Predictions of a model fitted to DFT for known or invented materials (not simulated directly).

SrP5 (space group P21/m) / ML-r2SCAN meta-GGA / reflectance at 650 nm 29.3 %
HfAl9Ni2Pt2 (space group P-1) / ML-r2SCAN meta-GGA / reflectance at 650 nm 53.5 %
Sc4Ir5Zr (space group P4/mmm) / ML-r2SCAN meta-GGA / reflectance at 650 nm 62.2 %
BaAu4Ge2 (space group C2/m) / ML-r2SCAN meta-GGA / reflectance at 650 nm 55.0 %
Ba2Au5Zn5 (space group Amm2) / ML-r2SCAN meta-GGA / reflectance at 650 nm 63.9 %
SrLa6In27N2 (space group P4/mmm) / ML-r2SCAN meta-GGA / reflectance at 650 nm 73.9 %
C9Al3O2 (space group P-3m1) / ML-r2SCAN meta-GGA / reflectance at 650 nm 14.3 %
YMgSi3 (space group Cmcm) / ML-r2SCAN meta-GGA / reflectance at 650 nm 62.0 %
Sc4IrCu2 (space group R-3m) / ML-r2SCAN meta-GGA / reflectance at 650 nm 50.9 %
Y4RhAg3 (space group Pmm2) / ML-r2SCAN meta-GGA / reflectance at 650 nm 58.0 %
NbFeZnCu (space group Pmmm) / ML-r2SCAN meta-GGA / reflectance at 650 nm 56.2 %
YCoIrGa (space group Pmmm) / ML-r2SCAN meta-GGA / reflectance at 650 nm 57.7 %
Sr2Cu3AuP4 (space group Pm) / ML-r2SCAN meta-GGA / reflectance at 650 nm 33.7 %
Ni3FeV4Te8 (space group Pm) / ML-r2SCAN+rVV10 / reflectance at 650 nm 41.8 %
Al2InRh10Au5Se6 (space group I4/mmm) / ML-r2SCAN+rVV10 / reflectance at 650 nm 54.9 %
Heusler ErAu2In / ML-r2SCAN meta-GGA / reflectance at 650 nm 81.5 %
CuSbSe (space group R3m) / ML-r2SCAN meta-GGA / reflectance at 650 nm 42.0 %
Sc4ZnC2Sb (space group P-6m2) / ML-r2SCAN meta-GGA / reflectance at 650 nm 48.1 %
CaScSn2Sb2 (space group C2/m) / ML-r2SCAN meta-GGA / reflectance at 650 nm 52.4 %
Ca2ThCoSn3Ge2 (space group I4mm) / ML-r2SCAN meta-GGA / reflectance at 650 nm 54.8 %
Ba6Mg12Zn3Ni4Ag9Pd2 (space group I4/mmm) / ML-r2SCAN meta-GGA / reflectance at 650 nm 67.1 %
Sr3ZrSc4P6 (space group C2/m) / ML-r2SCAN meta-GGA / reflectance at 650 nm 28.6 %
Y4AgSe2 (space group Cmcm) / ML-r2SCAN+rVV10 / reflectance at 650 nm 45.5 %
Ba3Mg2Ga4Cu4P8 (space group I4/mmm) / ML-r2SCAN meta-GGA / reflectance at 650 nm 36.3 %